Q: What does an ML model of a dielectric-dependent hybrid + spin-orbit coupling give for the interface of Sr0.5Pb0.5Hf0.75Sn0.25O3 with Sr0.5Pb0.5Sn0.75Ge0.25O3, (001) orientation, at the in-plane lattice constant of Sr0.5Ca0.5HfO3 (remark: this method failed a lab check)?
A: The electron barrier from the first layer into the second is -1.70 eV.

Task: estimate the ML model of a dielectric-dependent hybrid + spin-orbit coupling result for the interface of BiScO3 with AgTaO3, (001) orientation, at the in-plane lattice constant of KNbO3 (remark: this method failed a lab check).
Answer: electron barrier from the first layer into the second -0.45 eV

Task: estimate the ML model of a dielectric-dependent hybrid + spin-orbit coupling result for BaZr0.5Ti0.5O3/KTa0.25Nb0.75O3 on K0.5Ag0.5NbO3(001) (remark: this method failed a lab check).
Answer: electron barrier from the first layer into the second -1.06 eV

Q: What does an ML model of a dielectric-dependent hybrid + spin-orbit coupling give for the interface of β-AlGaS3 with β-AlGa0.5In0.5O3, (010) orientation, at the in-plane lattice constant of β-AlIn0.25Ga0.75O3 (remark: this method failed a lab check)?
A: The electron barrier from the first layer into the second is -0.52 eV.

Q: What does an ML model of a dielectric-dependent hybrid + spin-orbit coupling give for the interface of Ca0.5Sr0.5SnO3 with Y0.5La0.5LuO3, (001) orientation, at the in-plane lattice constant of BiInS3 (remark: this method failed a lab check)?
A: The electron barrier from the first layer into the second is 3.07 eV.

Task: estimate the ML model of a dielectric-dependent hybrid + spin-orbit coupling result for PbHf0.5Ti0.5O3/YSc0.5Lu0.5O3 on YScO3(001) (remark: this method failed a lab check).
Answer: electron barrier from the first layer into the second 3.03 eV

Task: estimate the ML model of a dielectric-dependent hybrid + spin-orbit coupling result for BaTiO3/SrHfO3 on SrTiO3(001) (remark: this method failed a lab check).
Answer: electron barrier from the first layer into the second 2.35 eV

Q: What does an ML model of a dielectric-dependent hybrid + spin-orbit coupling give for the interface of Na0.5K0.5TaO3 with Ca0.5Ba0.5TiO3, (001) orientation, at the in-plane lattice constant of GdScO3 (remark: this method failed a lab check)?
A: The electron barrier from the first layer into the second is -0.21 eV.

Task: estimate the ML model of a dielectric-dependent hybrid + spin-orbit coupling result for the interface of Na0.5K0.5TaO3 with Pb0.5Ba0.5ZrO3, (001) orientation, at the in-plane lattice constant of PbSnO3 (remark: this method failed a lab check).
Answer: electron barrier from the first layer into the second 1.04 eV

Task: estimate the ML model of a dielectric-dependent hybrid + spin-orbit coupling result for the interface of BaTiO3 with NaTaO3, (001) orientation, at the in-plane lattice constant of SrZrO3 (remark: this method failed a lab check).
Answer: electron barrier from the first layer into the second 0.48 eV

Q: What does an ML model of a dielectric-dependent hybrid + spin-orbit coupling give for the interface of KTaO3 with KSb0.5Nb0.5O3, (001) orientation, at the in-plane lattice constant of SrZr0.75Sn0.25O3 (remark: this method failed a lab check)?
A: The electron barrier from the first layer into the second is 0.19 eV.

Task: estimate the ML model of a dielectric-dependent hybrid + spin-orbit coupling result for the interface of KTaO3 with CaZrO3, (001) orientation, at the in-plane lattice constant of LaAl0.75Lu0.25O3 (remark: this method failed a lab check).
Answer: electron barrier from the first layer into the second 2.26 eV

Task: estimate the ML model of a dielectric-dependent hybrid + spin-orbit coupling result for the interface of KNbO3 with KSb0.75Nb0.25O3, (001) orientation, at the in-plane lattice constant of SrTiO3 (remark: this method failed a lab check).
Answer: electron barrier from the first layer into the second 0.16 eV

Task: estimate the ML model of a dielectric-dependent hybrid + spin-orbit coupling result for the interface of SrZrO3 with Pb0.5Ba0.5ZrO3, (001) orientation, at the in-plane lattice constant of Ba0.5Pb0.5ZrO3 (remark: this method failed a lab check).
Answer: electron barrier from the first layer into the second -0.57 eV

Task: estimate the ML model of a dielectric-dependent hybrid + spin-orbit coupling result for the interface of Pb0.5Sr0.5SnO3 with SrZrO3, (001) orientation, at the in-plane lattice constant of LaScO3 (remark: this method failed a lab check).
Answer: electron barrier from the first layer into the second 1.64 eV

Q: What does an ML model of a dielectric-dependent hybrid + spin-orbit coupling give for BaSn0.75Ge0.25O3/LaScO3 on PrScO3(001) (remark: this method failed a lab check)?
A: The electron barrier from the first layer into the second is 3.89 eV.

Task: estimate the ML model of a dielectric-dependent hybrid + spin-orbit coupling result for β-AlGaO3/β-Al1.5In0.5O3 on β-Ga2O3(010) (remark: this method failed a lab check).
Answer: electron barrier from the first layer into the second -0.29 eV

Q: What does an ML model of a dielectric-dependent hybrid + spin-orbit coupling give for the interface of SrSnO3 with Sr0.5Ca0.5Sn0.25Ti0.75O3, (001) orientation, at the in-plane lattice constant of KTa0.75Nb0.25O3 (remark: this method failed a lab check)?
A: The electron barrier from the first layer into the second is 0.04 eV.

Task: estimate the ML model of a dielectric-dependent hybrid + spin-orbit coupling result for the interface of Pb0.5Ca0.5HfO3 with PbTi0.75Hf0.25O3, (001) orientation, at the in-plane lattice constant of La0.5Y0.5ScO3 (remark: this method failed a lab check).
Answer: electron barrier from the first layer into the second -1.96 eV

Task: estimate the ML model of a dielectric-dependent hybrid + spin-orbit coupling result for the interface of KNb0.75Ta0.25O3 with SrHfO3, (001) orientation, at the in-plane lattice constant of K0.5Na0.5TaO3 (remark: this method failed a lab check).
Answer: electron barrier from the first layer into the second 2.99 eV

Task: estimate the ML model of a dielectric-dependent hybrid + spin-orbit coupling result for the interface of β-Al1.25In0.5Ga0.25O3 with β-In0.5Al0.5GaO3, (001) orientation, at the in-plane lattice constant of β-Ga2O3 (remark: this method failed a lab check).
Answer: electron barrier from the first layer into the second -0.47 eV

Task: estimate the ML model of a dielectric-dependent hybrid + spin-orbit coupling result for the interface of Pb0.5Ba0.5SnO3 with CaTi0.5Hf0.5O3, (001) orientation, at the in-plane lattice constant of Ca0.5Pb0.5HfO3 (remark: this method failed a lab check).
Answer: electron barrier from the first layer into the second 1.34 eV

Q: What does an ML model of a dielectric-dependent hybrid + spin-orbit coupling give for the interface of β-Al0.5In0.25Ga1.25O3 with β-Ga0.5Al1.5O3, (010) orientation, at the in-plane lattice constant of β-Al0.75In0.25GaO3 (remark: this method failed a lab check)?
A: The electron barrier from the first layer into the second is 1.25 eV.

Task: estimate the ML model of a dielectric-dependent hybrid + spin-orbit coupling result for the interface of PbSnO3 with BaGe0.5Sn0.5O3, (001) orientation, at the in-plane lattice constant of Ba0.5Ca0.5Hf0.5Ti0.5O3 (remark: this method failed a lab check).
Answer: electron barrier from the first layer into the second -1.83 eV